Estimated by a model fitted to DFT

crystal	theory	remark	work of separation W_sep [J m⁻²]
cubic PbSe(111)/monoclinic Ba₂Bi₂O₅(101̄) interface	surrogate r²SCAN+rVV10	-	0.71
cubic Nb₃Al₂C(100)/tetragonal Nb₅Si₃(100) interface	surrogate r²SCAN+rVV10	-	4.05
rhombohedral RbTmS₂(101̄4)/tetragonal AgGaTe₂(110) interface	surrogate r²SCAN+rVV10	-	0.51
Ni(001) on Ti5Si3(10−10) (Mn5Si3 structure)	surrogate r²SCAN+rVV10	this method has passed no lab check, and failed one on pairs that react	5.2
hexagonal TaB₂(0001)/hexagonal Os(101̄0) interface	surrogate r²SCAN+rVV10	-	6.63
tetragonal MoO₂(100)/tetragonal Ir₃Si(101) interface	surrogate r²SCAN+rVV10	-	2.11
cubic SrF₂(110)/cubic Ca₃PN(110) interface	surrogate r²SCAN+rVV10	-	0.72
tetragonal SrGa₄(112)/cubic K(110) interface	surrogate r²SCAN+rVV10	-	0.8
tetragonal Ti₃Ge(110)/cubic Na₂Te(111) interface	surrogate r²SCAN+rVV10	this method failed a lab check: work of separation	0.72
cubic Pd₃Sn(111)/hexagonal Ti₂InN(0001) interface	surrogate r²SCAN+rVV10	-	4.25
hexagonal CuAlO₂(101̄0)/cubic RbF(100) interface	surrogate r²SCAN+rVV10	-	0.28
tetragonal In(001)/tetragonal TlInSe₂(100) interface	surrogate r²SCAN+rVV10	this method failed a lab check: work of separation	0.34
W(111) [Im3̄m]/cubic MgAu(111) interface	surrogate r²SCAN+rVV10	-	3.83
cubic Fe(110)/monoclinic Cu₆Sn₅(100) interface	surrogate r²SCAN+rVV10	-	2.79
hexagonal Ti₅Si₃(0001)/tetragonal MoO₂(100) interface	surrogate r²SCAN+rVV10	-	2.94
CuZn(110) deposited on Nb₂O₅(111)	surrogate r²SCAN+rVV10	this method failed a lab check: a work of adhesion's change between two substrates	0.69
trigonal La₂O₃(011̄1)/rhombohedral TlErS₂(0001) interface	surrogate r²SCAN+rVV10	-	0.36
hexagonal Co(101̄0)/cubic ZrIr₃(100) interface	surrogate r²SCAN+rVV10	-	4.61
cubic YZn(110)/orthorhombic PtGe(101) interface	surrogate r²SCAN+rVV10	-	3.02
tetragonal Mn₂Au(001)/hexagonal Pt₂Ge(101̄1) interface	surrogate r²SCAN+rVV10	-	3.67
hexagonal Er(0001)/cubic PtAl(111) interface	surrogate r²SCAN+rVV10	-	4.07
hexagonal TaGe₂(0001)/cubic NaF(100) interface	surrogate r²SCAN+rVV10	this method failed a lab check: work of separation	0.6
tetragonal Pb₂ZrTiO₆(100) [perovskite (110)]/orthorhombic CaZrO₃(100) interface	surrogate r²SCAN+rVV10	-	2.92
Nb(110) deposited on LiAlO₂(100)	surrogate r²SCAN+rVV10	this method failed a lab check: a work of adhesion's change between two substrates	1.24